Surrogate-model predictions

With ML-estimated r²SCAN+rVV10, we obtain for P-3m1 CaMg2Bi2(0001) on P-3m1 Nd2O2S(0001) an ideal work of separation of 0.87 J/m².
With ML-estimated r²SCAN+rVV10, we obtain for Pnma BaCu2S2(100) on R-3c Al6Ge5(10-11) an ideal work of separation of 1.64 J/m².
Calculations on WC-type MoP (10$\bar{1}$1) grown on hexagonal Ti$_{2}$InN (0001) with ML-estimated r²SCAN+rVV10 yield an ideal work of separation of 4.7 J/m².
Calculations on Pnnm Zr2Se(010) on Pm-3m VTc(111) with ML-estimated r²SCAN+rVV10 yield an ideal work of separation of 3.74 J/m².
Calculations on cubic HfRu (110) grown on hexagonal BaAgSb (10$\bar{1}$0) with ML-estimated r²SCAN+rVV10 (remark: this method failed a lab check: work of separation) yield an ideal work of separation of 1.48 J/m².
Calculations on orthorhombic Cu$_{2}$GeTe$_{3}$ (121) grown on foordite SnNb$_{2}$O$_{6}$ (100) with ML-estimated r²SCAN+rVV10 (remark: this method failed a lab check: work of separation) yield an ideal work of separation of 0.45 J/m².
With ML-estimated r²SCAN+rVV10, we obtain for tetragonal TiAl$_{3}$ (101) grown on fcc Ag (100) an ideal work of separation of 2.4 J/m².
Calculations on hexagonal WC (11$\bar{2}$0) grown on tetragonal Mo$_{5}$Si$_{3}$ (101) with ML-estimated r²SCAN+rVV10 yield an ideal work of separation of 5.48 J/m².
With ML-estimated r²SCAN+rVV10, we obtain for B2 PrMg (110) grown on fcc Rh (100) an ideal work of separation of 4.15 J/m².
Calculations on AlB2-type YbSi$_{2}$ (10$\bar{1}$1) grown on cubic LaS (100) with ML-estimated r²SCAN+rVV10 yield an ideal work of separation of 1.19 J/m².
Calculations on hexagonal YCu$_{5}$ (0001) grown on tetragonal FeNi (001) with ML-estimated r²SCAN+rVV10 yield an ideal work of separation of 3.26 J/m².
With ML-estimated r²SCAN+rVV10, we obtain for orthorhombic PtGe$_{2}$ (010) grown on triclinic Nb$_{2}$Se$_{9}$ (001) (remark: this method failed a lab check: work of separation) an ideal work of separation of 0.71 J/m².
Calculations on tetragonal BiOCl (001) grown on cubic Li$_{3}$Sb (110) with ML-estimated r²SCAN+rVV10 yield an ideal work of separation of 0.46 J/m².
With ML-estimated r²SCAN+rVV10, we obtain for cubic LuPd (111) grown on hexagonal AuSn (10$\bar{1}$1) an ideal work of separation of 2.79 J/m².
Calculations on fcc Ni (110) grown on cubic ZrN (100) with ML-estimated r²SCAN+rVV10 yield an ideal work of separation of 2.87 J/m².
Calculations on cubic DyH$_{2}$ (110) grown on half-Heusler YNiSb (110) with ML-estimated r²SCAN+rVV10 (remark: this method failed a lab check: work of separation) yield an ideal work of separation of 1.63 J/m².
With ML-estimated r²SCAN+rVV10, we obtain for monoclinic Ni$_{5}$Ge$_{3}$ (110) grown on trigonal ZrS$_{2}$ (0001) (remark: this method failed a lab check: work of separation) an ideal work of separation of 1.05 J/m².
With ML-estimated r²SCAN+rVV10, we obtain for orthorhombic Zr$_{3}$AlN (010) grown on CrB-type TaB (001) an ideal work of separation of 5.34 J/m².
With ML-estimated r²SCAN+rVV10, we obtain for tetragonal Ni$_{3}$P (110) grown on TaN (11$\bar{2}$0) [P$\bar{6}$2m] an ideal work of separation of 2.24 J/m².
With ML-estimated r²SCAN+rVV10, we obtain for hexagonal SrP (10$\bar{1}$0) grown on cubic CsAu (110) an ideal work of separation of 0.71 J/m².
Calculations on tetragonal MoO$_{2}$ (101) grown on rhombohedral MgTiO$_{3}$ (01$\bar{1}$2) with ML-estimated r²SCAN+rVV10 (remark: this method failed a lab check: work of separation) yield an ideal work of separation of 3.07 J/m².
Calculations on cubic Cs$_{2}$TeCl$_{6}$ (111) grown on tetragonal ZrO$_{2}$ (101) with ML-estimated r²SCAN+rVV10 yield an ideal work of separation of 0.39 J/m².
Calculations on orthorhombic PtGe$_{2}$ (010) grown on orthorhombic ScAlN$_{2}$ (100) [wurtzite (11-20)] with ML-estimated r²SCAN+rVV10 (remark: this method failed a lab check: work of separation) yield an ideal work of separation of 1.57 J/m².
With ML-estimated r²SCAN+rVV10, we obtain for trigonal Ac$_{2}$O$_{3}$ (0001) grown on hexagonal Mg$_{3}$BN$_{3}$ (10$\bar{1}$2) an ideal work of separation of 1.54 J/m².
With ML-estimated r²SCAN+rVV10, we obtain for hcp Tl (10$\bar{1}$1) grown on hexagonal ZrB$_{2}$ (10$\bar{1}$1) an ideal work of separation of 1.54 J/m².
Calculations on Pm-3m CoGa(110) on R-3m KHoS2(10-14) with ML-estimated r²SCAN+rVV10 (remark: this method failed a lab check: work of separation) yield an ideal work of separation of 1.07 J/m².
Calculations on monoclinic TaTe$_{2}$ (20$\bar{1}$) grown on cubic ZrO$_{2}$ (111) with ML-estimated r²SCAN+rVV10 (remark: this method failed a lab check: work of separation) yield an ideal work of separation of 0.4 J/m².
Calculations on Fdd2 PtF4(100) on R-3m Ba3V2O8(0001) with ML-estimated r²SCAN+rVV10 yield an ideal work of separation of 0.83 J/m².
Calculations on fcc Al (110) grown on perovskite GdScO$_{3}$ (110) with ML-estimated r²SCAN+rVV10 (remark: this method failed a lab check: work of separation) yield an ideal work of separation of 1.47 J/m².
With ML-estimated r²SCAN+rVV10, we obtain for Bi (0001) deposited on α-MoB-structured WB (110) (remark: this method has passed no lab check, and failed one on pairs that react) an ideal work of separation of 1.02 J/m².
With ML-estimated r²SCAN+rVV10, we obtain for tetragonal TiSb$_{2}$ (101) grown on tetragonal Nb$_{3}$B$_{2}$ (110) an ideal work of separation of 3.42 J/m².
With ML-estimated r²SCAN+rVV10, we obtain for hexagonal MoN (10$\bar{1}$0) grown on cubic RuS$_{2}$ (100) (remark: this method failed a lab check: work of separation) an ideal work of separation of 1.81 J/m².